These calculated values have been blurred a little, so none is exact.

Q: What is the approximate DFT-r2SCAN minimum energy found with respect to the nearest pair for charge +2 and defect–defect distance 4.4 Å for the (Ge(Ga) + F(O)) complex in monoclinic Ga2O3? A: -0.58 eV.
For WS2 on BiTeBr (remark: this method failed a lab check: barrier for holes), the valence band offset ΔE_v (positive if lower in WS2) at the approximate r²SCAN+rVV10 with HSE06 band edges level of theory is about -0.74 eV.
Our approximate DFT-HSE06 estimate of the E_b for neutral pair from neutral constituents (> 0 is attractive) for the (As(Si) + Al(Si)) complex in Si is about 2.09 eV.
For Ge on (111) Si with Se substitution for either Ge or Si at the interface (1.95×10¹⁴ per cm²), approximate DFT-r2SCAN gives the E(impurity at interface) − E(impurity in bulk Si) as 0.0 eV.
Property: valence band offset ΔE_v (positive if lower in In0.8125Al0.1875Sb); system: the InxAl1−xSb (x = 0.6875)/InxAl1−xSb (x = 0.8125) heterojunction, pseudomorphic on In0.8125Al0.1875Sb(001); approximate HSE06+SOC value: 0.10 eV.
We report the approximate r²SCAN+rVV10 with HSE06 band edges conduction band offset ΔE_c (positive if lower in MgAl2O4) for K2HgO2(001) [I4/mmm]/magnesium aluminate (100) [Fd-3m] as about -3.17 eV.
Our approximate DFT-r2SCAN estimate of the ΔE_seg (In0.5Ga0.5P bulk → interface) for the In0.5Al0.5P/In0.5Ga0.5P(001) heterojunction with an interfacial Bi_P defect (0.78×10¹⁴ per cm²) is 0.08 eV.
For the E_b for neutral pair from neutral constituents (> 0 is attractive) of the (V(Se) + Mo(W)) complex in 2H-WSe2, approximate DFT-HSE06 yields about -0.04 eV.
Question: For Ni migration by the vacancy mechanism in W (Im-3m, bcc, on W's site, paired with a vacancy of W), what is the solute–vacancy pair binding energy (negative = repulsive) in approximate DFT-r2SCAN? Answer: 0.30 eV.
Estimated E_b for (Nb(Zr)-V(O))²⁻ formed from Nb(Zr)⁻ + V(O)⁻ (> 0 is attractive) for the (V(O) + Nb(Zr)) complex in baddeleyite (ZrO2) (approximate DFT-r2SCAN): 0.3 eV.
Using approximate r²SCAN+rVV10, we find that the W_sep for P63/mmc AuSn(10-11) on P-4m2 AlGaAs2(100) [zincblende (110)] (remark: this method failed a lab check: work of separation) is about 1.41 J/m².
In the approximate DFT-HSE06 description of Al on Hf's site next to Sn on Hf's site in monoclinic HfO2 (P21/c), the E_b for neutral pair from neutral constituents (> 0 is attractive) is 0.77 eV.
[approximate DFT-HSE06] The E_b for n-type limit, E_F = E_c (> 0 is attractive) for the (Ta(Hf) + La(Hf)) complex in HfO2 (#29) (remark: some electrons of La_Hf–Ta_Hf(-6) may be the host's own; La_Hf–Ta_Hf(-6) may not be converged; some electrons of Ta_Hf(-5) may be the host's own; Ta_Hf(-5) may not be converged) is about -0.32 eV.
The approximate DFT-r2SCAN number for the energy barrier for migration within the (0 0 1) plane of B hopping between interstitial positions in Si2N2O (#36, orthorhombic, q = -1) is about 3.6 eV.
With approximate DFT-HSE06, the ΔE_seg (In0.25Ga0.75N bulk → interface) for Al replacing Ga or In at the interface of In0.25Ga0.75N grown on GaN(0001) (2.85×10¹⁴ per cm²) is about 0.07 eV.
